glassy K22.2Hf22.2O55.6 by ML-r2SCAN (remark: a learned potential made the glass) -> DC dielectric constant 12
cubic ZnCr2O4(111) contacted by tetragonal In(101) by ML-r2SCAN+rVV10 with HSE06 band edges (remark: this method failed a lab check) -> electron Schottky barrier 2.0 eV
tetragonal BaRhSnGe (P4/nmm, tetragonal), (201) slab by ML-r2SCAN -> surface energy σ 0.7 J m-2
glassy Zr29.57Ta2.66Ba1O66.78 by ML-r2SCAN with HSE06's shift (remark: a learned potential made the glass; this method failed a lab check) -> predicted Tauc bandgap Eg 5.0 eV
Rh(110)/1L-GeS by ML-r2SCAN+rVV10 with HSE06 band edges (remark: this method failed a lab check) -> electron Schottky barrier 1.0 eV
tetragonal BaRe2Os2B4 (P-4, tetragonal) by ML-r2SCAN -> predicted bandgap 0.0 eV
monoclinic La2Be2SiO7 (C2/c, monoclinic) by ML-r2SCAN -> electron effective mass 2.7 m_e
tetragonal Cu4Zn4Rh (I4/mmm, tetragonal) by ML-r2SCAN -> bulk modulus 147 GPa